Machine-learning estimates, not calculations

A Te–As defect pair (Te_Se–As_Zn) in cubic zinc selenide was studied in ML-DFT-HSE06, where its binding energy (positive if they attract) (As_Zn(0) + Te_Se(0) → As_Zn–Te_Se(0)) equals 0.4 eV.
Within estimated DFT-HSE06, Al on Si's site next to interstitial Cl in 4H-SiC (space group P63mc) is found to have a binding energy (positive if they attract) (Al_Si(-1) + Cl_i(-1) → Al_Si–Cl_i(-2)) of 0 eV.
A Na–Ga defect pair (Na_i–Ga_In) in cubic indium oxide was studied in ML-DFT-HSE06, where its binding energy (positive if they attract) (between neutral defects) equals 0.23 eV.
Within ML-predicted DFT-HSE06, a F–As defect pair (F_i–As_Mo) in 2H-molybdenum disulfide (space group P6_3/mmc, #194) is found to have a binding energy (positive if they attract) (between neutral defects) of 0.63 eV.
A Na–Cd defect pair (Na_i–Cd_Al) in wurtzite aluminum nitride was studied in ML-predicted DFT-HSE06, where its binding energy (positive if they attract) (Cd_Al(0) + Na_i(+1) → Cd_Al–Na_i(+1)) equals 0.27 eV.
A vanadium interstitial complexed with a C dopant on a Si site in zinc-blende SiGe (space group F-43m, #216) (ordered alloy) was studied in ML-predicted DFT-HSE06, where its binding energy (positive if they attract) (C_Si(0) + vanadium_i(+1) → C_Si–vanadium_i(+1)) equals 0.32 eV.
Within ML-estimated DFT-HSE06, a K–Ga defect pair (K_i–Ga_Si) in diamond cubic silicon is found to have a binding energy (positive if they attract) (Ga_Si(-1) + K_i(+1) → Ga_Si–K_i(0)) of 0.6 eV.
Within estimated DFT-HSE06, a W–C defect pair (W_Hf–C_Hf) in m-hafnium oxide is found to have a binding energy (positive if they attract) (C_Hf(-4) + W_Hf(-1) → C_Hf–W_Hf(-5)) of 0.18 eV.
A F–S defect pair (F_i–S_N) in wurtzite gallium nitride (space group P6_3mc, #186) was studied in surrogate DFT-HSE06, where its binding energy (positive if they attract) (S_N(+1) + F_i(-1) → S_N–F_i(0)) equals 0.67 eV.
A vacancy–I defect pair (V_O–I_O) in zircon-type ZrSiO4 was studied in ML-estimated DFT-HSE06, where its binding energy (positive if they attract) (I_O(+1) + v_O(0) → I_O–v_O(+1)) equals 1.07 eV.
Within ML-estimated DFT-HSE06, a vanadium interstitial complexed with a Zn dopant on a Si site in beta-silicon nitride is found to have a binding energy (positive if they attract) (Zn_Si(-2) + vanadium_i(0) → Zn_Si–vanadium_i(-2)) of 0.51 eV.
Within estimated DFT-HSE06, Ge on C's site next to In on C's site in C (space group Fd-3m) is found to have a binding energy (positive if they attract) (Ge_C(0) + In_C(-1) → Ge_C–In_C(-1)) of -2.79 eV.
A N–Ga defect pair (N_O–Ga_Ti) in rutile titanium dioxide was studied in ML-estimated DFT-HSE06, where its binding energy (positive if they attract) (Ga_Ti(-1) + N_O(+5) → Ga_Ti–N_O(+4)) equals 0.82 eV.
A Mn–Y defect pair (Mn_i–Y_Zn) in sphalerite (zinc sulfide) was studied in ML-predicted DFT-HSE06, where its binding energy (positive if they attract) (Y_Zn(+1) + Mn_i(+1) → Y_Zn–Mn_i(+2)) equals -0.15 eV.
A F–In defect pair (F_i–In_Be) in wurtzite beryllium oxide was studied in ML-predicted DFT-HSE06, where its binding energy (positive if they attract) (In_Be(+1) + F_i(+1) → In_Be–F_i(+2)) equals -0.58 eV.
Within ML-predicted DFT-HSE06, a Zn–W defect pair (Zn_Cu–W_Cu) in cuprite cuprous oxide is found to have a binding energy (positive if they attract) (Fermi level at the valence band's top) of -0.32 eV.